Compound & Symmetry & Case & Theory & Remark & Result \\
\hline
amorphous N65B28Ni7 & - & - & ML-r2SCAN & a learned potential made the glass & formation energy -0.59 eV/atom \\
Mn7SnP2 & Pmmm & - & ML-r2SCAN & - & bulk modulus 77 GPa \\
orthorhombic Y4SiTe3 & Cmmm & (201) surface & ML-RPBE & - & adsorption energy of N by RPBE -0.84 eV \\
tetragonal Rh2ZrIn & I4/mmm & - & ML-r2SCAN & - & plasma frequency 4.56 eV \\
film of CuPd(110) on SnO2-terminated barium stannate (001) & - & - & ML-r2SCAN+rVV10 & this method failed a lab check & work of separation 1.73 J/m² \\
triclinic NiCoV4O12 & P1 & - & ML-r2SCAN+U & - & bulk modulus 69 GPa \\
AgTaxNb1−xO3 (x = 0.75)/potassium tantalate interface (substrate: SrTiO3(001)) & - & - & an ML model of a dielectric-dependent hybrid + spin-orbit coupling & this method failed a lab check & hole barrier from the first layer into the second 0.89 eV \\
P-4m2 AlInAs2(112) [zincblende (110)] on P4/mbm RbAlF4(001) & - & - & ML-r2SCAN+rVV10 with HSE06 band edges & - & valence offset (film less substrate) 2.12 eV \\
pabstite (BaSnSi3O9) & - & K replacing Ba & ML-DD-RSH-CAM & further charges may be stable & transition level above valence band (0/-1) 2.28 eV \\
InxGa1−xAs (x = 0.875)/zinc telluride interface (substrate: InP(001)) & - & - & ML-HSE06 + spin-orbit coupling & this method failed a lab check & electron barrier from the first layer into the second 1.54 eV \\
a-SiO2/UO_x/a-HfO2 (3.6×10¹⁴ U atoms/cm² in the interlayer) & - & - & ML-r2SCAN & a learned potential made the glass; this method failed a lab check; the HfO2 is largely crystalline & threshold shift -0.257 V \\
ThPt2Zn4 & I4/mmm & - & ML-r2SCAN & - & plasma frequency 4.64 eV \\
orthorhombic CaIn4S5 & Imm2 & - & ML-r2SCAN & - & shear modulus 18.3 GPa \\
Gd2TiO5 & Cmcm & (110) surface, from the bulk band edges & ML-r2SCAN & - & ionization potential 5.83 eV \\
glassy Hf0.76Si0.24OxNy (N/(N+O) = 0.51) & - & - & ML-r2SCAN+rVV10 & a learned potential made the glass & density 8.54 g/cm³ \\
glassy S61Zr18Y11H10 (2.283 g/cm3) & - & - & ML-r2SCAN+rVV10 & a learned potential made the glass & formation energy -1.43 eV/atom \\